Crystal & Space group & Method & Coefficient α of the linear-in-k spin splitting in the conduction band [eV Å] \\
\hline
ordered Sb0.5As0.5At4Pb & #10 & ML-r2SCAN+SOC & 0.0000 \\
Tl5Bi10S12Br5O8 & #12 & ML-r2SCAN+SOC & 0.0000 \\
C6H6Cl4O & #8 & ML-r2SCAN+SOC & 0.0698 \\
BaCeCuS3 & #63 & ML-r2SCAN+SOC & 0.0000 \\
cadmium peroxide & #205 & ML-r2SCAN+SOC & 0.0000 \\
K3LaNb2O8 & P21 & ML-r2SCAN+SOC & 0.0667 \\
YLu3O6 & #2 & ML-r2SCAN+SOC & 0.0000 \\
barium diamide & #14 & ML-r2SCAN+SOC & 0.0000 \\